# A fitted model's guesses for materials that may not exist

When In(110) deposited on ZrOS(110) is calculated with ML-r2SCAN+rVV10 with HSE06 band edges (remark: this method failed a lab check), the electron barrier is 0.9 eV.
When rhombohedral Ba6EuAl9Zn2Ir7 in No. 160 is calculated with ML-r²SCAN, the energy of formation is -0.6 eV per atom.
We ran ML-HSE on LiI in I4/mmm and found that its estimated band gap is 5.0 eV.
When the H interstitial (H_i) in tetragonal Ga4SnSb2Te in No. 121 is calculated with an ML model of the study of a defect (r2SCAN+rVV10, against HSE06's band edges) (remark: further charges may be stable), the defect's formation energy in mid-gap, under the growth that favours it is 1.8 eV.
When the CuBr(100)/LiH(100) interface is calculated with ML-r2SCAN+rVV10 (remark: this method failed a lab check), the work of separation is 0.6 J/m².
When MgCd2SiSe5 in C2/m is calculated with ML-r2SCAN+rVV10, the mean lattice thermal conductivity with one isotope of each element at 300 K by the Boltzmann equation in r2SCAN is 1.1 W/(m K).
When Sb on S's site in AgMg2InS4 in I-42m is calculated with ML-HSE (remark: further charges may be stable), the transition level above valence band (0/-1) is 1.7 eV.
We ran ML-r²SCAN on NH4LuP2O7 in P21/c and found that its mean electron mass is 0.5 electron masses.
We ran ML-r2SCAN and r2SCAN+rVV10 on orthorhombic ZnBe2Se2S in No. 44 and found that its electronic permittivity is 5.7.
We ran ML-r²SCAN on the YB12–GaN(0001) interface and found that its interface energy is 0.6 J/m².
When crystalline Nb3Pd on amorphous HfO2 is calculated with ML-r²SCAN (remark: a learned potential made the glass), the unrelaxed work of separation is 3.0 J/m².
We ran ML-r2SCAN with HSE06 band edges on a Mg dopant on a Sb site (Mg_Sb) in trigonal Sr3Ga3SbSi2O14 in No. 150 (in the growth that favours it most) (remark: further charges may be stable) and found that its formation energy with Fermi level in mid gap is 2.2 eV.
We ran ML-r²SCAN on rhombohedral Na2AgTlF6 in No. 146 and found that its estimated band gap is 1.3 eV.
When Ba5SrCa5 in P-6m2 is calculated with ML-HSE, the estimated band gap is 0.0 eV.
We ran ML-HSE on orthorhombic Ca2CuIrZn2 in No. 47 and found that its estimated band gap is 0.0 eV.
We ran ML-r²SCAN on C22H20N2O8 in P-1 (at 300 K) and found that its isotopically pure lattice thermal conductivity is 1.8 W/(m K).